CaZnSn2As4 in I-4 | ML-DD-r²SCANH with spin-orbit coupling | estimated band-gap energy 0.86 eV
NiAl (110)/TiO2 (110) (brookite structure) interface | ML-r²SCAN+rVV10 (remark: this method failed a lab check) | work of separation (WoS) 0.95 J m-2
Lu4Pb2C in I4/mmm | ML-r²SCAN, quasi-harmonic to first order | αV/3 at 300 K (r2SCAN) 10.6 10⁻⁶/K
a-Si0.76Y0.15B0.09O1.88 | ML-r²SCAN with HSE06's shift (remark: a learned potential made the glass; this method failed a lab check) | estimated band gap energy by the Tauc method 6.75 eV
perovskite holmium orthocobaltite | ML-r²SCAN+U | B0 224 GPa
Ni6MgCo in Im-3m | ML-DFT-r2SCAN | estimated band-gap energy 0.00 eV
β-Al0.75Ga1.25O3/β-Al1.25In0.5Ga0.25O3 on β-Al0.5In0.25Ga1.25O3(001) | an ML model of a dielectric-dependent hybrid + spin-orbit coupling (remark: this method failed a lab check) | VBO (first layer relative to the second layer) 0.07 eV
Nb3Al6V2Mo11C8 (001) surface in Pmmn | an ML model of the study of adsorption in HSE06 (starting from r²SCAN+rVV10's structures) | adsorption energy E_ads of S at the HSE06 level -1.88 eV